Values estimated by a neural network for possibly hypothetical materials (not calculations)

ML-r²SCAN gives zirconium aluminum silicide (Zr4Al11Si) [Pnnm, #58] a C44 of 91.0 GPa.